# Values estimated by a neural network for materials that may not exist

[ML-r2SCAN+rVV10 shifted to the HSE06 gap] Cs2BiCuCl6 in Fm-3m: direct absorption coefficient at 589 nm = 0 per μm
[ML-DFT-r2SCAN] Hg5Ti2N6 in #15: valence band DOS mass = 2.7 mₑ
[ML-DFT-r2SCAN] InPt15Ga8 in #119: net spin moment = 0.00 μ_B/atom
[ML-r2SCAN+rVV10] Cmc2_1 BaZnF4 (010)/Pbcn AlTaO4 (010), lattice match 2: dipole potential step across the interface = -0.9 eV